Estimated by a model fitted to DFT

Formula	Theory	Remark	Work of separation per unit area [J/m2]
I4/mmm TaNi2(110) on P63mc CdSe(11-20)	estimated r2SCAN+rVV10	this method failed a lab check: work of separation	1.8
Pm-3m ScPd3(100) on P213 FeSi(100)	estimated r2SCAN+rVV10	this method failed a lab check: work of separation	3.6
MnF2(100) (P42/mnm) with a TiSi(210) (Pnma) overlayer	estimated r2SCAN+rVV10	this method failed a lab check: work of separation	1.1
AlN(10-10) (P63mc) with an Y2Ti2O7(100) (Fd-3m) overlayer	estimated r2SCAN+rVV10	-	1.6
Ba2PdF6(100) (Cmce) with a ScB12(111) (Fm-3m) overlayer	estimated r2SCAN+rVV10	this method failed a lab check: work of separation	1.5
LaCuOS(102) (P4/nmm) with a Co2FeAl(110) (Fm-3m) overlayer	estimated r2SCAN+rVV10	this method failed a lab check: work of separation	1.5
CsPbF3(100) (Pm-3m) with a Sb2TeSe2(0001) (R3m) overlayer	estimated r2SCAN+rVV10	-	0.2
KCuO2(010) (Cmcm) with a K(100) (Im-3m) overlayer	estimated r2SCAN+rVV10	this method failed a lab check: work of separation	0.7
P63/mmc Ti(10-10) on Im-3m Mo(100)	estimated r2SCAN+rVV10	-	5.2
Ti3SiC2(0001) (P63/mmc) with a FeRh(100) (Pm-3m) overlayer	estimated r2SCAN+rVV10	-	4.4
YAg(110) (Pm-3m) with a Ti(0001) (P63/mmc) overlayer	estimated r2SCAN+rVV10	-	2.9
PtCoO2(0001) (R-3m) with a TiSe(10-10) (P63/mmc) overlayer	estimated r2SCAN+rVV10	-	4.3
NbRh3(100) (Pm-3m) with a Pt(110) (Fm-3m) overlayer	estimated r2SCAN+rVV10	-	5.7
RuAl(111) (Pm-3m) with a NbGe2(0001) (P6222) overlayer	estimated r2SCAN+rVV10	-	4.5
ZrRu(110) (Pm-3m) with a TbHg(111) (Pm-3m) overlayer	estimated r2SCAN+rVV10	-	3
CaF2(111) (Fm-3m) with a V3Si(111) (Pm-3n) overlayer	estimated r2SCAN+rVV10	this method failed a lab check: work of separation	1.5